Neural-network predictions

Formula, Functional, Remark, Result
Cmc2_1 BaZnF4(110)/F-43m CdTe(110) heterostructure, ML-r²SCAN+rVV10 with HSE06 band edges, -, hole barrier from BaZnF4 into CdTe -3.58 eV
Fm-3m NaBr(100)/Cc Cu2GeS3(010) heterostructure, ML-r²SCAN+rVV10 with HSE06 band edges, -, hole barrier from NaBr into Cu2GeS3 -2.10 eV
F-43m TmNiSb(110)/I-42d ZnSnP2(100) heterostructure, ML-r²SCAN+rVV10 with HSE06 band edges, 4f levels left out, hole barrier from TmNiSb into ZnSnP2 0.59 eV
I4/mmm Sr2ZnN2(001)/Pnma YCuS2(100) heterostructure, ML-r²SCAN+rVV10 with HSE06 band edges, -, hole barrier from Sr2ZnN2 into YCuS2 1.28 eV
"F-43m CuI(111)B/P4_2/mnm TiO2(100) heterostructure, coincidence cell 2", ML-r²SCAN+rVV10 with HSE06 band edges, -, hole barrier from CuI into TiO2 2.72 eV
F-43m ZnSe(110)/I4_1/amd BaCu2O2(001) heterostructure, ML-r²SCAN+rVV10 with HSE06 band edges, -, hole barrier from ZnSe into BaCu2O2 -0.65 eV
I4_1/amd GdVO4(110)/Fd-3m Si(110) heterostructure, ML-r²SCAN+rVV10 with HSE06 band edges, 4f levels left out, hole barrier from GdVO4 into Si -3.65 eV
F-43m HfPdSn(110) on P-3m1 BaMg2P2(0001), ML-r²SCAN+rVV10 with HSE06 band edges, -, hole barrier from HfPdSn into BaMg2P2 1.19 eV